Crystal & Symmetry & Method & ρ(300 K) [uOhm cm] \\
\hline
Ga4Pd7Ca3 & C2/m & ML-DFT (r2SCAN) & 23.9 \\
NiLuGe & Pnma & ML-DFT (r2SCAN) & 29.8 \\